Predictions of a model fitted to DFT for materials that may not exist:

Within ML-r²SCAN, KCN4HO5 (Cc, No. 9) is found to have a cell volume per atom of 13 Å³ per atom.